CsK3Cd4Cl12 in Pm, (021) surface / ML-r2SCAN+rVV10 / surface energy 0.4 J m⁻²
trigonal HLi23N8 (10-10) in P3m1 / ML-r2SCAN meta-GGA / surface energy 0.7 J m⁻²
tetragonal Cu2HfSi2 (101) in I4/mmm / ML-r2SCAN meta-GGA / surface energy 1.6 J m⁻²
orthorhombic Bi2O9Re2 (100) in Pbcn / ML-r2SCAN meta-GGA / surface energy 0.5 J m⁻²
tetragonal HfNbNi2 (112) in P4/mmm / ML-RPBE / surface energy 1.8 J m⁻²
orthorhombic BaCoGe (001) in Cmme / ML-r2SCAN meta-GGA / surface energy 0.3 J m⁻²
Ge3Cu5 in P4/mmm, (103) surface / ML-DFT (PBEsol) / surface energy 0.9 J m⁻²
tetragonal MgNi2Ta (001) in P4/nmm / ML-r2SCAN+rVV10 / surface energy 1.1 J m⁻²
orthorhombic PbS2Sn (110) in Pmc21 / ML-r2SCAN meta-GGA / surface energy 0.3 J m⁻²
cubic AgF6Fr2Y (551) in Fm-3m / ML-r2SCAN meta-GGA / surface energy 0.4 J m⁻²
TlCuHfSe3 in Cmcm, (011) surface / ML-r2SCAN meta-GGA / surface energy 0.3 J m⁻²
orthorhombic InPtZr (100) in F222 / ML-r2SCAN meta-GGA / surface energy 1.5 J m⁻²